Task: estimate the ML-GW (G0W0 from r2SCAN) result for Sr2NiC6O6N6 in R-3.
Answer: predicted minimum direct energy gap 5.64 eV

Q: What does ML-GW (G0W0 from r2SCAN) give for RaTa3CoO10 in P-4, no. 81?
A: The predicted minimum direct energy gap is 2.51 eV.

Task: estimate the ML-GW (G0W0 from r2SCAN) result for BaSrMg4Bi4 in Fddd, no. 70.
Answer: predicted minimum direct energy gap 1.06 eV

Q: What does ML-r2SCAN give for RbCs2B6O10Cl in Pnma, no. 62?
A: The predicted minimum direct energy gap is 5.77 eV.

Task: estimate the ML-r2SCAN result for K2Re3Se6 in C2/c, no. 15.
Answer: predicted minimum direct energy gap 1.52 eV

Q: What does ML-HSE06 give for PdAlF5 in Cmcm, no. 63?
A: The predicted minimum direct energy gap is 3.77 eV.

Q: What does ML-HSE06 give for SbI2V in R3m, no. 160?
A: The predicted minimum direct energy gap is 1.45 eV.

Q: What does ML-HSE06 give for PtCu3Pd2O6 in Pmna, no. 53?
A: The predicted minimum direct energy gap is 2.30 eV.

Task: estimate the ML-HSE06 result for LaY3S6 in P21/m.
Answer: predicted minimum direct energy gap 1.91 eV

Task: estimate the ML-HSE06 result for Sr2As2S6 in R-3, no. 148.
Answer: predicted minimum direct energy gap 3.09 eV

Q: What does ML-r2SCAN+U+rVV10 give for SrMn6GeCl16 in P-1, no. 2?
A: The predicted minimum direct energy gap is 3.56 eV.

Task: estimate the ML-r2SCAN result for Sc2Ni2S5 in C2/m, no. 12.
Answer: predicted minimum direct energy gap 0.63 eV

Task: estimate the ML-HSE06 result for ScPaGe2IrPtO12 in P-3m1, no. 164.
Answer: predicted minimum direct energy gap 1.58 eV

Q: What does ML-HSE06 give for In(SH)Se in Cmc21, no. 36?
A: The predicted minimum direct energy gap is 2.04 eV.

Task: estimate the ML-HSE06 result for BaCa2(O2)3 in P-1, no. 2.
Answer: predicted minimum direct energy gap 4.69 eV

Task: estimate the ML-HSE06 result for Ba3HfS5 in I4/mcm.
Answer: predicted minimum direct energy gap 2.58 eV

Q: What does ML-r2SCAN give for Al3Ge3P2S in P-3, no. 147?
A: The predicted minimum direct energy gap is 1.04 eV.

Q: What does ML-HSE06 give for Li14HfMgTiIn2N10 in P2/c, no. 13?
A: The predicted minimum direct energy gap is 3.23 eV.

Task: estimate the ML-r2SCAN result for Sr2InPaO6 in Fm-3m.
Answer: predicted minimum direct energy gap 3.77 eV

Q: What does ML-r2SCAN+rVV10 give for RhTe6Cl3 in R-3c, no. 167?
A: The predicted minimum direct energy gap is 1.34 eV.

Task: estimate the ML-r2SCAN result for BaTeO3 in Cc.
Answer: predicted minimum direct energy gap 3.62 eV

Q: What does ML-r2SCAN+U give for CoTa3(AsO4)6 in P1?
A: The predicted minimum direct energy gap is 2.27 eV.

Task: estimate the ML-r2SCAN+rVV10 result for Ga2SiS5 in Cc, no. 9.
Answer: predicted minimum direct energy gap 2.64 eV

Task: estimate the ML-r2SCAN result for Lu4Si6Ta3N17 in Cm, no. 8.
Answer: predicted minimum direct energy gap 1.95 eV